Learned estimates of DFT results for materials that may not exist.

- Ge7H12NO5Nb (space group P-1): ML-r²SCAN+rVV10 shifted to the HSE06 gap direct absorption coefficient at 589 nm 0.0 per μm
- AlGa3Bi2Cl16 (space group C2/m): ML-r²SCAN+U+rVV10 shifted to the HSE06 gap direct absorption coefficient at 589 nm 0.0 per μm